Estimates, from a fitted model

Columns: ML-estimated refraction index; ML-estimated formation enthalpy per atom [eV/atom]; ML-estimated high-frequency relative permittivity; ML-estimated bulk modulus B [GPa]
Ba$_{0.6}$Cd$_{0.4}$F$_{2}$ 1.5 -3.47 2.32 60
Sr$_{3}$Co$_{1.4}$Ga$_{0.6}$H$_{12}$O$_{12}$ [Ia-3d] 1.7 -1.64 2.90 52
Al$_{0.51}$Ga$_{1.49}$O$_{3}$ 1.9 -2.56 3.43 189
LiAlS$_{2}$ 2.1 -1.50 4.00 50
H$_{8}$PtN$_{2}$Cl$_{4}$ 1.8 -0.60 3.08 17.3
Na$_{8}$GeTe$_{6}$ 2.3 -0.88 4.96 19.2
CH$_{5}$NS$_{3}$ [Pccn] 1.8 -0.16 3.35 9.1
LiO$_{8}$TbW$_{2}$ 2.1 -2.69 4.15 117
MoRu$_{2}$Br$_{2}$O$_{10}$ 2.6 -1.00 6.6 38.5
rubidium tetrachloroplatinate 1.6 -1.58 2.63 13.4
Na$_{0.6}$Li$_{1.4}$SiO$_{3}$ 1.6 -2.81 2.43 68
TlReF$_{5}$ 1.7 -2.18 2.75 23.8
SrSiH$_{2}$O$_{4}$ 1.6 -2.53 2.70 68
K$_{5}$P$_{2}$F$_{15}$ 1.3 -3.08 1.79 21.8
LiLu0.99Ho0.01F4 1.5 -4.02 2.13 88
NaBe$_{4}$NbO$_{7}$ 1.9 -2.91 3.45 126
LiFeC$_{4}$O$_{4}$ 1.6 -0.94 2.68 36.0
CaCl$_{2}$O$_{6}$ [P2$_{1}$/c] 1.5 -0.84 2.49 25.1
NbGaFeO$_{5}$ 2.2 -2.34 4.47 156
Ba$_{3}$NdPO$_{3}$ 2.5 -2.65 5.7 58
YbAs$_{2}$H$_{4}$NO$_{7}$ 1.7 -1.58 2.95 43.9
ZnTeSe$_{4}$ 3.4 -0.26 9.6 26.7
LiDyH$_{2}$O$_{3}$ 1.8 -2.36 3.23 78
TiCoO2 2.7 -2.28 8.7 178
SrAl$_{2}$(TiO$_{4}$)$_{2}$ [C2/c] 1.8 -3.37 3.10 86
Gd3Al5SiO14 1.8 -3.60 3.24 170
Rb$_{2}$FeCl$_{4}$ [Pnma] 1.6 -1.84 2.68 19.7
BaF₃K 1.4 -3.67 2.02 40.1
Lu2MnZnMoO8 2.1 -2.76 4.49 144
H$_{12}$Ga$_{2}$P$_{3}$N$_{3}$O$_{12}$ 1.6 -1.47 2.55 37.9
ordered W$_{0.25}$Mo$_{0.75}$S$_{2}$ 3.7 -0.96 12.0 55
RbCd$_{4}$P$_{3}$ 3.5 -0.30 10.1 40.4